Predictions of a model fitted to DFT for known or invented materials

With ML-r²SCAN+rVV10, we obtain for AlAsO3Se (space group P-42m) a heat of formation of -1.77 eV atom⁻¹.
With ML-r²SCAN, we obtain for amorphous Fe59Co16B17Si8 (remark: a learned potential made the glass; the modulus is about 15% above a fully relaxed glass's) a Young's modulus E of 174 GPa.
Calculations on GaAs0.25Sb0.75/AlP0.0625Sb0.9375 on Al0.9375Ga0.0625Sb(001) with ML-HSE06 + SOC (remark: this method failed a lab check) yield a valence band offset ΔE$_v$ (positive if lower in AlP$_{0.0625}$Sb$_{0.9375}$) of 0.48 eV.
With ML-r²SCAN with HSE06 band edges, we obtain for YSn$_3$ deposited on diamond(001) (remark: this method failed a lab check) an n-type Schottky barrier of 4.45 eV.